Estimates, from a fitted model

ML-estimated bulk modulus K [GPa]
Ga0.3Cr1.7O3 | 230
F-43m V4CrS8 | 90
V2InSi | 130
Mg0.86Mn0.14Cr2O4 | 200
Ca6Ti3W2O18 | 150
Im-3 Ca0.42Pt4Sb7.26Si4.74 | 100
In0.2695Sc0.2695Nb3Te4 | 75
V0.1Os0.9O2 | 290